These calculated values have been blurred a little, so none is exact

- 4H-SiC in P63mc, single Al atom replacing Si immediately neighbouring B substituting for Si: approximate HSE06 pair binding energy at total charge 0 0.55 eV
- m-HfO2, nitrogen at an oxygen site beside nitrogen at an oxygen site: approximate HSE06 complex binding energy for total charge +1 2.29 eV